Surrogate-model predictions

estimated r²SCAN+rVV10 predicts that I4/mmm TiGa3(112) on Fd-3m LuIr2(110) has a work of separation of 3.88 J/m².

estimated r²SCAN+rVV10 gives lithium(110) (Im-3m) on a TiIr$_3$(110) (Pm-3m) substrate a work of separation of 3.38 J/m².

estimated r²SCAN+rVV10 predicts that ScPt$_3$(111) (Pm-3m) on a beryllium oxide (0001)A (P6$_3$mc) substrate (remark: this method failed a lab check: work of separation) has a work of separation of 2.41 J/m².

estimated r²SCAN+rVV10 predicts that P213 PdGa(100) on P63/mmc LiNbO2(0001) (remark: this method failed a lab check: work of separation) has a work of separation of 1.11 J/m².

estimated r²SCAN+rVV10 predicts that tungsten carbide (11-20) (P-6m2) on a trimolybdenum silicide (100) (Pm-3n) substrate has a work of separation of 5.67 J/m².

estimated r²SCAN+rVV10 predicts that AuSn(10-10) (P6$_3$/mmc) on a lithium fluoride (100) (Fm-3m) substrate (remark: this method failed a lab check: work of separation) has a work of separation of 0.25 J/m².

estimated r²SCAN+rVV10 predicts that R-3c LaCuO3(01-12) on P-3m1 CaI2(0001) (remark: this method failed a lab check: work of separation) has a work of separation of 0.32 J/m².

estimated r²SCAN+rVV10 predicts that I41md NbP(001) on I222 Ag2BaSnSe4(001) (remark: this method failed a lab check: work of separation) has a work of separation of 2.54 J/m².

estimated r²SCAN+rVV10 gives Pt$_2$Si$_3$(0001) (P6$_3$/mmc) on a hafnium dodecaboride (111) (Fm-3m) substrate a work of separation of 3.04 J/m².

estimated r²SCAN+rVV10 predicts that tin dioxide (100) (P4$_2$/mnm) on a silicon disulfide (010) (Ibam) substrate has a work of separation of 0.22 J/m².

estimated r²SCAN+rVV10 predicts that Ni$_2$In$_3$(01-11) (P-3m1) on an yttrium disilicide (103) (I4$_1$/amd) substrate has a work of separation of 1.71 J/m².

estimated r²SCAN+rVV10 predicts that arsenic telluride (100) (C2/m) on an OsAl$_2$(001) (I4/mmm) substrate has a work of separation of 0.81 J/m².

estimated r²SCAN+rVV10 predicts that V$_3$B$_4$(001) (Immm) on a cobalt disilicide (110) (Fm-3m) substrate has a work of separation of 4.47 J/m².

estimated r²SCAN+rVV10 gives Im-3m V(100) on P63/mmc Mg(10-11) a work of separation of 2.62 J/m².

estimated r²SCAN+rVV10 gives BaAg$_5$(0001) (P6/mmm) on a calcium magnesium nitride (0001) (P-3m1) substrate (remark: this method failed a lab check: work of separation) a work of separation of 1.15 J/m².

estimated r²SCAN+rVV10 predicts that Ti$_2$AlC(0001) (P6$_3$/mmc) on a thallium(0001) (P6$_3$/mmc) substrate has a work of separation of 2.41 J/m².

estimated r²SCAN+rVV10 gives platinum digermanide (110) (Pnnm) on a Th$_2$N$_2$Te(103) (I4/mmm) substrate (remark: this method failed a lab check: work of separation) a work of separation of 1.01 J/m².

estimated r²SCAN+rVV10 gives magnesium diboride (10-11) (P6/mmm) on a palladium diarsenide (111) (Pa-3) substrate a work of separation of 2.16 J/m².

estimated r²SCAN+rVV10 predicts that silica(01-11) (P3$_2$21) on a samarium oxysulfide (0001) (P-3m1) substrate has a work of separation of 2.33 J/m².

estimated r²SCAN+rVV10 predicts that platinum silicide (100) (Pnma) on a hafnium oxide (101) (P4$_2$/nmc) substrate (remark: this method failed a lab check: work of separation) has a work of separation of 1.85 J/m².

estimated r²SCAN+rVV10 gives AuSn$_4$(010) (Ccce) on a hafnium(10-10) (P6$_3$/mmc) substrate a work of separation of 2.8 J/m².

estimated r²SCAN+rVV10 gives Pm-3m TbMg(100) on Fm-3m Cu(111) a work of separation of 2.73 J/m².

estimated r²SCAN+rVV10 gives yttrium diboride (10-11) (P6/mmm) on a hafnium diselenide (0001) (P-3m1) substrate (remark: this method failed a lab check: work of separation) a work of separation of 0.96 J/m².

estimated r²SCAN+rVV10 predicts that NbRh$_3$(100) (Pm-3m) on an YPt$_2$(111) (Fd-3m) substrate has a work of separation of 4.31 J/m².

estimated r²SCAN+rVV10 gives calcium pyrotantalate (100) (Fd-3m) on a sodium fluoride (100) (Fm-3m) substrate a work of separation of 0.35 J/m².

estimated r²SCAN+rVV10 predicts that PtSn(10-10) (P6$_3$/mmc) on a SrNb$_4$O$_6$(001) (P4/mmm) substrate has a work of separation of 1.38 J/m².

estimated r²SCAN+rVV10 gives Cr$_3$C(001) (Pnma) on a niobium digermanide (10-10) (P6$_2$22) substrate a work of separation of 5.03 J/m².

estimated r²SCAN+rVV10 predicts that NbGa$_3$(001) (I4/mmm) on a silica(101) (P4$_3$2$_1$2) substrate (remark: this method failed a lab check: work of separation) has a work of separation of 1.66 J/m².

estimated r²SCAN+rVV10 predicts that copper(111) (Fm-3m) on a sodium telluride (111) (Fm-3m) substrate (remark: this method failed a lab check: work of separation) has a work of separation of 0.65 J/m².

estimated r²SCAN+rVV10 predicts that TmTl(110) (Pm-3m) on a scandium trialuminide (110) (Pm-3m) substrate has a work of separation of 2.06 J/m².

estimated r²SCAN+rVV10 gives R-3m RbErO2(10-14) on R-3m RbLaSe2(0001) a work of separation of 0.34 J/m².

estimated r²SCAN+rVV10 predicts that Pnnm CaBr2(010) on I4/mmm PbF4(001) has a work of separation of 0.56 J/m².